Formula, Symmetry, Functional, Result
Pb2TeSe, R-3m, "ML-r²SCAN, quasi-harmonic to first order", average linear CTE at 300 K (r2SCAN) 24 10⁻⁶/K
KBaB5O9, P21/c, ML-r²SCAN+U, average linear thermal expansivity at T = 300 K 11 10⁻⁶/K
CoNiPdGe2, Pmma, "ML-r²SCAN, quasi-harmonic to first order", average linear CTE at 300 K (r2SCAN) 12 10⁻⁶/K
AlCl2F, Immm, "ML-r²SCAN+rVV10, quasi-harmonic to first order", average linear CTE at 300 K (r2SCAN) 17 10⁻⁶/K